ML-DFT (r2SCAN) gives Y6CrSb2 [P-62m] a universal anisotropy index of 0.33.